Surrogate-model predictions

cubic ScSe(100)/orthorhombic Cs2Se3(010) by estimated r2SCAN+rVV10 (remark: this method failed a lab check: work of separation) -> interface separation energy 0.57 J m-2
Ni(001) coating on cuprite-structured Cu2O(111) by estimated r2SCAN+rVV10 (remark: this method failed a lab check: a work of adhesion's change between two substrates) -> work of interfacial separation per unit area 2.59 J m-2
cubic TaC(100)/cubic PtSn2(110) by estimated r2SCAN+rVV10 -> interface separation energy 1.31 J m-2
bcc V(110)/trigonal IrGe4(0001) by estimated r2SCAN+rVV10 -> interface separation energy 3.96 J m-2
C49 ZrSi2(001)/rhombohedral Th3N4(01-15) by estimated r2SCAN+rVV10 (remark: this method failed a lab check: work of separation) -> interface separation energy 1.48 J m-2
monoclinic TaSe3(001)/hexagonal In2Se3(10-10) by estimated r2SCAN+rVV10 (remark: this method failed a lab check: work of separation) -> interface separation energy 0.3 J m-2
cubic LaCd(100)/hexagonal MoC(11-20) by estimated r2SCAN+rVV10 -> interface separation energy 3.12 J m-2
Fm-3m Au(110) on Fm-3m Al(100) by estimated r2SCAN+rVV10 -> interface separation energy 2.76 J m-2
B2 TiTc(100)/tetragonal Hf5Te4(110) by estimated r2SCAN+rVV10 -> interface separation energy 2.68 J m-2
rutile IrO2(100)/cubic SnTe(100) by estimated r2SCAN+rVV10 (remark: this method failed a lab check: work of separation) -> interface separation energy 1.75 J m-2
Tl(0001) coating on rhenium diboride-structured ReB2(10−10) by estimated r2SCAN+rVV10 (remark: this method has passed no lab check, and failed one on pairs that react) -> work of interfacial separation per unit area 2.08 J m-2
cubic YZn(100)/tetragonal TiAl(101) by estimated r2SCAN+rVV10 -> interface separation energy 2.79 J m-2
hexagonal Pt2Si3(10-10)/cubic ScPt3(100) by estimated r2SCAN+rVV10 -> interface separation energy 3.54 J m-2
half-Heusler LiZnN(110)/cubic ScF3(110) by estimated r2SCAN+rVV10 -> interface separation energy 1.25 J m-2
monoclinic Pt3Si(10-1)/orthorhombic Ge2ON2(100) by estimated r2SCAN+rVV10 (remark: this method failed a lab check: work of separation) -> interface separation energy 2.47 J m-2
P63/mmc Mg(10-10) on P63mc BeO(0001)A by estimated r2SCAN+rVV10 (remark: this method failed a lab check: work of separation) -> interface separation energy 1.56 J m-2